Surrogate-model predictions

* Er(0001) [P63/mmc] on Li2CeP2(0001) [P-3m1]: ML-r2SCAN+rVV10 (remark: this method failed a lab check: work of separation) work of separation 1.64 J/m²
* K2Te(110) [Fm-3m] on BP(110) [F-43m]: ML-r2SCAN+rVV10 work of separation 0.58 J/m²
* Ti6O(0001) [P-31c] on WB2(0001) [P63/mmc]: ML-r2SCAN+rVV10 work of separation 7.72 J/m²
* MgGeAs2(001) [I-42d] on UO3(100) [Pm-3m]: ML-r2SCAN+rVV10 work of separation 1.51 J/m²
* ThN(100) [Fm-3m] on C(0001) [P63/mmc]: ML-r2SCAN+rVV10 work of separation 1.25 J/m²
* BaAgP(0001) [P63/mmc] on BaF2(111) [Fm-3m]: ML-r2SCAN+rVV10 work of separation 0.46 J/m²
* MoSe2(0001) [P63/mmc] on NaInS2(10-11) [R-3m]: ML-r2SCAN+rVV10 work of separation 0.29 J/m²
* Cr2AlC(0001) [P63/mmc] on PdCoO2(0001) [R-3m]: ML-r2SCAN+rVV10 work of separation 6.71 J/m²
* IrGe4(0001) [P3121] on NiAs(10-11) [P63/mmc]: ML-r2SCAN+rVV10 work of separation 2.22 J/m²
* BaMoO3(100) [Pm-3m] on TiPtGe(110) [F-43m]: ML-r2SCAN+rVV10 (remark: this method failed a lab check: work of separation) work of separation 2.32 J/m²
* Fd-3m LaNi2(110) on P42/nmc ZrO2(100): ML-r2SCAN+rVV10 (remark: this method failed a lab check: work of separation) work of separation 1.95 J/m²
* MgAu(111) [Pm-3m] on MnIr(112) [P4/mmm]: ML-r2SCAN+rVV10 work of separation 3.04 J/m²
* LaCd(110) [Pm-3m] on FePd(001) [P4/mmm]: ML-r2SCAN+rVV10 work of separation 3.03 J/m²
* Immm Ti3B4(001) on P63/mmc Nb4AlC3(0001): ML-r2SCAN+rVV10 work of separation 3.47 J/m²
* P63/mmc LaSeF(10-10) on Fm-3m CaSe(100): ML-r2SCAN+rVV10 work of separation 0.68 J/m²
* NdS(100) [Fm-3m] on RbN3(112) [I4/mcm]: ML-r2SCAN+rVV10 (remark: this method failed a lab check: work of separation) work of separation 0.67 J/m²
* YB-terminated YB2(11−21) (aluminium diboride structure) covered by Ce(111): ML-r2SCAN+rVV10 (remark: this method has passed no lab check, and failed one on pairs that react) work of separation 2.71 J/m²
* Cmcm DyCl3(010) on Cmce P(010): ML-r2SCAN+rVV10 work of separation 0.2 J/m²
* Nb3B4(101) [Immm] on As(0001) [R-3m]: ML-r2SCAN+rVV10 work of separation 2.02 J/m²
* Co2B(101) [I4/mcm] on VN(100) [Fm-3m]: ML-r2SCAN+rVV10 work of separation 2.73 J/m²
* NiB(111) [Cmcm] on RbF(100) [Fm-3m]: ML-r2SCAN+rVV10 (remark: this method failed a lab check: work of separation) work of separation 0.36 J/m²
* Ta2B(001) [I4/mcm] on SrTl(100) [Pm-3m]: ML-r2SCAN+rVV10 work of separation 2.55 J/m²
* Bi3Se4(0001) [R-3m] on La2BiO2(101) [I4/mmm]: ML-r2SCAN+rVV10 work of separation 1.36 J/m²
* Cu(100) [Fm-3m] on MoP(10-10) [P-6m2]: ML-r2SCAN+rVV10 work of separation 3.04 J/m²